Estimates for ideal, clean interfaces

Formula  Theory  Work of separation (WoS) [J/m^2]
monoclinic As<sub>2</sub>Te<sub>3</sub>(100) on top of rhombohedral RbErS<sub>2</sub>(0001)  ML-predicted r2SCAN+rVV10  0.28